Estimates from a network trained on simulations for materials that may not exist.

According to ML-r²SCAN, Sr3CuH9Pt2 (No. 36) has an electron effective mass along [001] of 0.47 m₀.
According to ML-r²SCAN+rVV10, Ca2ZrSe4 (No. 55) has an electron effective mass along [001] of 0.47 m₀.
At the ML-r²SCAN level, LiAu3S2 (No. 72) shows an electron effective mass along [001] of 0.36 m₀.
According to ML-r²SCAN+rVV10, FrCsTl4ZnPbF10 (No. 1) has an electron effective mass along [001] of 0.85 m₀.